# Neural-network predictions for possibly hypothetical materials

With ML-HSE06 on a learned potential's paths, we obtain for Coᵢ migration in Li₄CoFeS₄ in P4̄2m, no. 111 (ion charge: 3, path: the easiest) a migration barrier of 0.65 eV.
With ML-r²SCAN, we obtain for the neutral O vacancy (VO) in Mg₂Si₃O₈ in P4₃32, no. 212 (in the oxygen-rich limit) a defect formation energy of 6.40 eV.
Calculations on the (011) surface plane of KNO₃ in Pnma, no. 62 (from the bulk band edges) with ML-HSE yield an ionization potential of 7.13 eV.
Calculations on the (103) surface plane of Pt₂NiSi in Pnma, no. 62 with ML-r²SCAN yield a work function of 5.13 eV.
Calculations on bilayer Pt2NaS3 with ML-r2SCAN+rVV10 (remark: this method failed a lab check) yield a work of separation of 0.422 J/m².
With ML-r2SCAN+rVV10, we obtain for Pt2(SO3)2(SO4) in Cmc21 a hole mass of 5.2 m_e.
With ML-r2SCAN+rVV10, we obtain for CaPbZnWO6 in Pc a mean electron mass of 2.45 electron masses.
With ML-r²SCAN, we obtain for Zr₂N₂Po in Pmmm, no. 47 a bulk modulus of 104 GPa.
With ML-r2SCAN+rVV10, we obtain for Hf₂S(0001)/TaON(100) (remark: this method failed a lab check) a work of separation of 3.68 J/m².
With ML-r²SCAN, we obtain for In₄Ni in I4/m, no. 87 an energy of formation of 0.00 eV per atom.
With an ML model of a dielectric-dependent hybrid + SOC, we obtain for a β-AlGaO₃/β-Ga₂O₃ heterostructure on β-Al₀.₇₅In₀.₅Ga₀.₇₅O₃(010) (remark: this method failed a lab check) a hole barrier from the first layer into the second of -0.02 eV.
With ML-r2SCAN with hybrid band edges, we obtain for amorphous Mg0.8Nb0.2O1.3 on SiGe3 (remark: a learned potential made the glass; this method failed a lab check) an electron barrier of 1.97 eV.